Properties predicted by machine learning (not calculations)

According to ML-DFT (r2SCAN), crystalline AgCu on amorphous ZrO2 (remark: a learned potential made the glass; this method failed a lab check) has an effective metal work function of 4.1 eV.

At the ML-DFT (r2SCAN) level, crystalline Hf3MoN4 on an a-HfO2 substrate (remark: a learned potential made the glass; this method failed a lab check) shows an effective metal work function of 3.7 eV.

At the ML-DFT (r2SCAN) level, RuHf on an a-SiO2 substrate (remark: a learned potential made the glass; this method failed a lab check) shows an effective metal work function of 3.8 eV.

According to ML-DFT (r2SCAN), crystalline Zr3MoN4 on an a-ZrO2 substrate, interfacial oxygen 4.5 nm⁻² (remark: a learned potential made the glass; this method failed a lab check) has an effective metal work function of 4.2 eV.

According to ML-DFT (r2SCAN), TiZn on amorphous SiO2 (remark: a learned potential made the glass; this method failed a lab check) has an effective metal work function of 4.0 eV.

According to ML-DFT (r2SCAN), Ta3W on amorphous Al2O3 (remark: a learned potential made the glass; this method failed a lab check) has an effective metal work function of 3.9 eV.

According to ML-DFT (r2SCAN), crystalline BiSbN2 on an a-ZrO2 substrate (remark: a learned potential made the glass; this method failed a lab check) has an effective metal work function of 4.2 eV.

According to ML-DFT (r2SCAN), Sr on amorphous Al2O3 with 2 O/nm² between them (remark: a learned potential made the glass; this method failed a lab check) has an effective metal work function of 3.2 eV.

At the ML-DFT (r2SCAN) level, MnW on an a-HfSiO4 substrate (remark: a learned potential made the glass; this method failed a lab check) shows an effective metal work function of 4.3 eV.

At the ML-DFT (r2SCAN) level, crystalline Lu3InN4 on an a-HfO2 substrate (remark: a learned potential made the glass; this method failed a lab check) shows an effective metal work function of 3.9 eV.

According to ML-DFT (r2SCAN), largely disordered Ta3Ca on amorphous HfSiO4 with 4.5 O/nm² between them (remark: a learned potential made the glass; this method failed a lab check) has an effective metal work function of 3.8 eV.

At the ML-DFT (r2SCAN) level, Sb3Os on an a-Al2O3 substrate (remark: a learned potential made the glass; this method failed a lab check) shows an effective metal work function of 4.7 eV.

At the ML-DFT (r2SCAN) level, CuTa on an a-HfO2 substrate (remark: a learned potential made the glass; this method failed a lab check) shows an effective metal work function of 3.9 eV.

At the ML-DFT (r2SCAN) level, crystalline Ti3ZrC4 on an a-HfO2 substrate, interfacial oxygen 4.5 nm⁻² (remark: a learned potential made the glass; this method failed a lab check) shows an effective metal work function of 3.5 eV.

According to ML-DFT (r2SCAN), BiOs on amorphous Al2O3 (remark: a learned potential made the glass; this method failed a lab check) has an effective metal work function of 4.2 eV.

According to ML-DFT (r2SCAN), crystalline Ti3MoN4 on an a-HfSiO4 substrate, interfacial oxygen 7 nm⁻² (remark: a learned potential made the glass; this method failed a lab check) has an effective metal work function of 5.9 eV.

At the ML-DFT (r2SCAN) level, crystalline TiC on an a-ZrO2 substrate, interfacial oxygen 2 nm⁻² (remark: a learned potential made the glass; this method failed a lab check) shows an effective metal work function of 3.6 eV.

At the ML-DFT (r2SCAN) level, crystalline V3AlN4 on amorphous ZrO2 (remark: a learned potential made the glass; this method failed a lab check) shows an effective metal work function of 3.7 eV.

According to ML-DFT (r2SCAN), Pt3Ti on an a-SiO2 substrate (remark: a learned potential made the glass; this method failed a lab check) has an effective metal work function of 4.7 eV.

According to ML-DFT (r2SCAN), CoTi on amorphous HfSiO4 (remark: a learned potential made the glass; this method failed a lab check) has an effective metal work function of 4.0 eV.

According to ML-DFT (r2SCAN), Pd3Ti on an a-ZrO2 substrate (remark: a learned potential made the glass; this method failed a lab check) has an effective metal work function of 4.3 eV.

At the ML-DFT (r2SCAN) level, Al3Pb on an a-Al2O3 substrate, interfacial oxygen 7 nm⁻² (remark: a learned potential made the glass; this method failed a lab check) shows an effective metal work function of 3.8 eV.

According to ML-DFT (r2SCAN), OsZr on an a-HfSiO4 substrate (remark: a learned potential made the glass; this method failed a lab check) has an effective metal work function of 3.9 eV.

At the ML-DFT (r2SCAN) level, IrSi on an a-HfO2 substrate, interfacial oxygen 7 nm⁻² (remark: a learned potential made the glass; this method failed a lab check) shows an effective metal work function of 4.6 eV.